Learned estimates of DFT results for real and hypothetical materials (not calculations).

formula	space group	case	theory	remark	result
calcium neodymium aluminum oxide CaNdAl3O7	No. 35	(100) surface plane, from the bulk band edges	ML-DFT (r2SCAN)	4f levels left out	conduction band minimum below the vacuum level 0.71 eV
BAl2N3	No. 36	neutral nitrogen vacancy defect, N-rich conditions	ML-DFT (r2SCAN)	-	E_f (unrelaxed) 6.4 eV
SmV2P2	I4/mmm	-	ML-DFT (r2SCAN)	-	reflectivity at 633 nm 50.1 %
amorphous La87Hf13 oxide	-	-	ML-r2SCAN+rVV10	a learned potential made the glass	average number of nearest neighbors per cation 6.39
TiVO4	C2/m	interstitial C	ML-r2SCAN, against HSE06's band edges	-	ionization energy of the deepest defect level, measured from the nearer band edge 1.08 eV
FeTe2(PO4)3	No. 167	-	ML-r2SCAN+U	-	logarithmic volume derivative of the magnetic moment 0.01
SrLa3Fe5Cu3O18	No. 156	-	ML-r2SCAN+U	-	atomic volume 10.9 Å^3/atom
ordered Hf0.5Zr0.5Au2	No. 123	-	ML-DFT (r2SCAN)	-	total solar absorptance of an opaque surface 49.8 %